Estimates for ideal, clean interfaces

{"compound": "interface between Ta(110) and Re-terminated ReB₂(0001)", "method": "ML-predicted r²SCAN+rVV10", "remark": "this method has passed no lab check, and failed one on pairs that react", "interfacial cleavage energy [J/m²]": 5.9}
{"compound": "TiSi₂(010) (Cmcm) on top of Pb₂ZrTiO₆(110) [perovskite (100)]", "method": "ML-predicted r²SCAN+rVV10", "remark": "this method failed a lab check: work of separation", "work of separation (WoS) [J/m²]": 1.8}
{"compound": "Al(111) on ZrO2(001) (baddeleyite structure)", "method": "ML-predicted r²SCAN+rVV10", "remark": "this method failed a lab check: a work of adhesion's change between two substrates", "interfacial cleavage energy [J/m²]": 1.28}
{"compound": "TaS₂(0001) on top of ErAs(100)", "method": "ML-predicted r²SCAN+rVV10", "work of separation (WoS) [J/m²]": 0.96}
{"compound": "TaB₂(101̄2) on top of PrMg₂(111)", "method": "ML-predicted r²SCAN+rVV10", "work of separation (WoS) [J/m²]": 3.2}
{"compound": "LuMg(110) on top of InF₃(011̄2)", "method": "ML-predicted r²SCAN+rVV10", "remark": "this method failed a lab check: work of separation", "work of separation (WoS) [J/m²]": 4.09}
{"compound": "rhombohedral Ga₂O₃(101̄1) on top of GaF₃(011̄2)", "method": "ML-predicted r²SCAN+rVV10", "work of separation (WoS) [J/m²]": 1.16}
{"compound": "Pb(110) on top of Hf₃Si₂(100)", "method": "ML-predicted r²SCAN+rVV10", "work of separation (WoS) [J/m²]": 2.12}